Provenance: each value below was estimated by a machine-learned model emulating the named method, and none was calculated or measured. Some random noise has been added.

The value we adopt for the surrogate HSE06 defect-defect binding energy of the first-neighbour pair formed by the Se-on-Si substitution and a single F interstitial in silicon (remark: all defects neutral) is about 1.74 eV.
Result for interstitial O attached to a vacancy decorated with two As on adjacent substitutional sites in Ge (remark: all defects neutral), surrogate HSE06 level, incremental interstitial binding energy: 1.93 eV.
The surrogate HSE06 data give the association energy (energy released on pairing, with all species neutral) for a complex of one Ti atom in an interstitial position and a single H interstitial at nearest-neighbour separation in silicon as 1.79 eV.
Property: interstitial detachment energy (cost of moving the added interstitial far from the cluster, all species neutral); system: an interstitial Zn atom held at a single Si3V defect in germanium; surrogate HSE06 value: 4.8 eV.
The defect-pair binding energy for Al occupying one Si site and the B-on-Si substitution on neighbouring sites in Si (Fd-3m) (remark: all defects neutral), according to surrogate HSE06, is 0.4 eV.
The predicted binding energy for the first-neighbour pair formed by one Ti atom in an interstitial position and an interstitial W atom in Si (Fd-3m) (remark: all defects neutral), using surrogate HSE06, is about 0.91 eV.
In the surrogate HSE06 description of the Ni interstitial trapped by the vacancy-dopant cluster AlV in Si (remark: all defects neutral), the binding energy of the added interstitial is 2.9 eV.
Here the binding energy for O on the Ge sublattice immediately neighbouring one Cd atom in place of a host Ge atom in germanium (remark: all defects neutral) is given by surrogate HSE06 as 2.0 eV.
Evaluating the pair binding energy for a pair of adjacent defects in SiGe, ordered as zinc blende (the real alloy is random) comprising the Ag-on-Si substitution and one P atom in place of a host Ge atom (remark: all defects neutral) with surrogate HSE06 gives 1.8 eV.
Going by surrogate HSE06, the stepwise interstitial binding energy for the defect in Ge made by adding an interstitial Zr atom to a vacancy with four C on neighbouring lattice sites (remark: all defects neutral) should be 6.3 eV.
Based on surrogate HSE06, the binding energy (neutral pair relative to its separate neutral parts, positive if bound) for one Ag atom in place of a host Ge atom as a nearest neighbour of one Ag atom in an interstitial position in SiGe, ordered as zinc blende (the real alloy is random) is estimated at about 1.6 eV.
Estimated pairing energy (isolated neutral defects minus neutral pair, positive if bound) for the 1NN complex of the Mn_i defect with Te on a host lattice site in Ge (Fd-3m) (surrogate HSE06): 0.72 eV.
The surrogate HSE06 result for the association energy (energy released on pairing, with all species neutral) of the 1NN complex of Ga at a site normally held by Ge with the Hf interstitial in SiGe (F-43m) is 1.9 eV.
The predicted pair stabilization energy (energy saved by combining two neutral defects into a neutral complex) for SiGe, ordered as zinc blende (the real alloy is random) containing the Zr-on-Si substitution and Re on the Si sublattice as nearest neighbours, using surrogate HSE06, is 0.67 eV.
Estimated defect-pair binding energy for the Mn interstitial with the Mg-on-Si substitution as its nearest neighbour in silicon (remark: all defects neutral) (surrogate HSE06): 2.3 eV.
Method: surrogate HSE06; property: defect binding energy (pair and separate parts all uncharged, positive means bound); structure: Zn on the Ge sublattice and one Zr atom in an interstitial position on neighbouring sites in SiGe, ordered as zinc blende (the real alloy is random); value: 2.01 eV.
Method: surrogate HSE06; property: total binding energy; structure: the SC3V cluster in Si (remark: all defects neutral); value: 4.8 eV.
Surrogate HSE06 association energy (energy released on pairing, with all species neutral) for the nearest-neighbour configuration of an interstitial Fe atom and the Mn interstitial in germanium: 2.1 eV.
